Machine-learning estimates, not calculations

At the ML-predicted HSE06 level, a complex of a F atom occupying a S site and a H interstitial in bulk 2H-WS2 shows a binding energy with the Fermi level at the conduction band's bottom of 1.05 eV. At the ML-predicted HSE06 level, Ge at a site normally held by La and one Si atom in place of a host Al atom side by side in rhombohedral LaAlO3 shows a binding energy (positive if they attract) (between neutral defects) of 2.43 eV. According to estimated HSE06, substitutional germanium on the zinc sublattice next to scandium in place of one gallium atom in InGaZnO4 [P2/m] (an ordered alloy) has a binding energy at E_F = the conduction band's bottom of 0.05 eV. According to ML-estimated HSE06, a complex of gold replacing a silicon atom and a chromium atom at an interstitial site in 3C-SiC [F-43m] has an energy lowering upon pairing, Au_Si(0) + Cr_i(+2) → Au_Si–Cr_i(+2) of 2.04 eV.